Rough figures, taken from calculations and perturbed at random.

Approximate r2SCAN meta-GGA | an interstitial copper impurity at the film-substrate interface of Si₀.₅Ge₀.₅ on Si(001) (1.69×10¹⁴ cm⁻²) (remark: another sort of site lies lower; the alloy is an ordered stand-in) | dopant energy at the interface relative to that in bulk Si₀.₅Ge₀.₅ | -0.26 eV
If approximate r2SCAN meta-GGA is used for diffusion of the W_Ti-V_Ti complex in rock-salt titanium monocarbide (remark: The C atoms round a vacancy of Ti can bond to each other in many ways, of which a search meets only some), the resulting highest saddle-point energy for solute jumps is 6.74 eV.
The approximate r2SCAN meta-GGA data give the solute segregation energy ΔE_seg referenced to a bulk-like site in Si for Zn incorporated on Ge or Si sites at the boundary between the Ge layer and the underlying Si(001) (0.84×10¹⁴ cm⁻²) as -0.87 eV.
Entry for B in place of Ge or Si at the interface of Ge on Si(110) (1.59×10¹⁴ per cm²): approximate r2SCAN meta-GGA solute segregation energy ΔE_seg referenced to a bulk-like site in Si = -0.5 eV.
For the association energy ((P_Si–Fᵢ) (q = 0) formed from P_Si (q = +1) + Fᵢ (q = -1), positive if bound) for a P–F defect pair (P_Si–Fᵢ) in zinc-blende Si₀.₅Ge₀.₅ (atomically ordered alloy) (remark: P_Si(+1) can rearrange into a lower defect; F_i can rearrange into a lower defect), the approximate r2SCAN meta-GGA value is 0.12 eV.
Approximate r2SCAN meta-GGA predicts the (3-/4-) charge transition level above the VBM for the Mg–vacancy pair (Mg_C–V_C) in diamond (carbon) (remark: Mg_C–v_C(-3) may not be converged; Mg_C–v_C(-4) may not be converged) to be about 4.8 eV.
If you need the electron barrier from YOF into MgGeO₃ for C2/c MgGeO3(11-1) on R-3m YOF(0001), approximate r²SCAN+rVV10 with HSE06 band edges gives -2.52 eV.
The approximate HSE06 hybrid DFT result for the (-/2-) charge transition level below the CBM of a Mg–vacancy defect pair (Mg_Zn–V_Zn) in wurtzite zinc(II) oxide is about 1.33 eV.
The entry for migration of the O interstitial in 4H-silicon carbide (q = -2) records the approximate r2SCAN meta-GGA upper bound on the 3D migration barrier as 3.09 eV.
